Surrogate-model predictions

gallium monophosphide (GaP), diffusion of interstitial Si, neutral by estimated r2SCAN meta-GGA -> migration barrier 0.77 eV
carbon (C) in Fd-3m, diffusion of interstitial As, diamond-cubic, -1 charge state by surrogate r2SCAN meta-GGA -> migration barrier 4.99 eV
MgO in Fm-3m, Ni migration by the interstitial mechanism, rock-salt, charge +1 by surrogate HSE06 hybrid DFT -> migration barrier 0.29 eV
Pt in Fm-3m, Y migration by the vacancy mechanism, fcc, on Pt's site, paired with a vacancy of Pt by surrogate r2SCAN meta-GGA -> migration barrier 1.79 eV
zinc telluride (ZnTe), diffusion of interstitial vanadium, +3 charge state by surrogate r2SCAN meta-GGA -> migration barrier 1.18 eV
diindium trioxide (In2O3) in Ia-3, diffusion of interstitial C, bixbyite, +4 charge state by ML-estimated HSE06 hybrid DFT -> migration barrier 1.71 eV
carborundum (SiC) in F-43m, migration of the Hf_C–V_C pair, 3C, -2 charge state by estimated r2SCAN meta-GGA -> migration barrier 4.65 eV
lithium metatantalate (LiTaO3) in R3c, diffusion of interstitial vanadium, rhombohedral, +2 charge state by ML-predicted r2SCAN meta-GGA -> migration barrier 2.26 eV
ZrO2 in P42/nmc, N migration by the interstitial mechanism, tetragonal, charge -1 by ML-estimated HSE06 hybrid DFT -> migration barrier 1.28 eV
aluminum(III) oxide (Al2O3) in C2/m, diffusion of interstitial Ni, θ-phase, +1 charge state by estimated r2SCAN meta-GGA -> migration barrier 0.16 eV
ZrSiO4 in I41/amd, Ta migration by the interstitial mechanism, zircon-type, charge +2 by surrogate r2SCAN meta-GGA -> migration barrier 0.52 eV
tin(II) oxide (SnO) in P4/nmm, diffusion of interstitial La, tetragonal, +3 charge state by ML-r2SCAN meta-GGA -> migration barrier 1.12 eV
elemental silicon (Si), migration of the Ba_Si–V_Si pair, +2 charge state by ML-r2SCAN meta-GGA -> migration barrier 2.28 eV
hafnium(IV) silicate (HfSiO4) in I4_1/amd, migration of the C_O–V_O pair, zircon-type, +2 charge state by ML-estimated HSE06 hybrid DFT -> migration barrier 2.44 eV
La2O3 in P-3m1, Ta migration by the vacancy mechanism, hexagonal, on La's site, paired with a vacancy of La, charge -1 by ML-predicted r2SCAN meta-GGA -> migration barrier 2.1 eV
TaN in P-6m2, Ru migration by the vacancy mechanism, WC-type, on N's site, paired with a vacancy of N by ML-r2SCAN meta-GGA -> migration barrier 4.88 eV